Surrogate-model predictions

| crystal | theory | remark | work of interfacial separation [J/m²] |
|---|---|---|---|
| K2HgO2(001)/MoO3(100) stack | estimated r2SCAN+rVV10 | - | 0.5 |
| Pmmn TaNi3(100) on R-3c Ga2O3(10-11) | estimated r2SCAN+rVV10 | this method failed a lab check: work of separation | 2.8 |
| P63/mcm Hf5Al3N(10-10) on P-421c Pd4Se(100) | estimated r2SCAN+rVV10 | - | 4.8 |
| NiSb(0001)/CdCN2(01-12) stack | estimated r2SCAN+rVV10 | this method failed a lab check: work of separation | 1.6 |
| 1T'-MoTe2(001)/SrCaGe(100) stack | estimated r2SCAN+rVV10 | this method failed a lab check: work of separation | 0.8 |
| I41/amd Sn(100) on P6/mmm SrAg5(10-10) | estimated r2SCAN+rVV10 | - | 1.5 |
| Pnma Cr3C2(100) on R-3m Bi4Se3(0001) | estimated r2SCAN+rVV10 | - | 2.4 |
| Ti2AlC(0001)/BaAg5(11-21) stack | estimated r2SCAN+rVV10 | - | 2.7 |
| P-3m1 PdTe2(0001) on P63/mmc MoSe2(0001) | estimated r2SCAN+rVV10 | this method failed a lab check: work of separation | 0.3 |
| Fm-3m Pt(110) on Cmcm TlI(010) | estimated r2SCAN+rVV10 | this method failed a lab check: work of separation | 1.3 |
| SiSe2(100)/InI(010) stack | estimated r2SCAN+rVV10 | - | 0.1 |
| In(001)/TiAl(101) stack | estimated r2SCAN+rVV10 | - | 2.1 |
| In(101)/BaNbO3(100) stack | estimated r2SCAN+rVV10 | - | 1.1 |
| Th(100)/Nb2O5(111) stack | estimated r2SCAN+rVV10 | this method failed a lab check: work of separation | 2.9 |
| Ca(111)/LuPO4(100) stack | estimated r2SCAN+rVV10 | this method failed a lab check: work of separation | 1.1 |
| NbPd3(001)/RuB2(100) stack | estimated r2SCAN+rVV10 | - | 4.5 |